# ML estimates for possibly hypothetical materials

crystal, theory, remark, φBn [eV]
P41212 Ti5Si4(001) on F-43m CdS(100), ML-r²SCAN+rVV10 with HSE06 band edges, this method failed a lab check, 0.36
cubic TaIr3(100) on top of monoclinic Sr2B2O5(001), ML-r²SCAN+rVV10 with HSE06 band edges, this method failed a lab check, 1.75
"hexagonal NbSe2(0001) on top of tetragonal CdZnTe2(100) [zincblende (110)], lattice match 2", ML-r²SCAN+rVV10 with HSE06 band edges, this method failed a lab check, 1.46
orthorhombic RuB2(110) on top of orthorhombic FeAs2(010), ML-r²SCAN+rVV10 with HSE06 band edges, this method failed a lab check, 0.30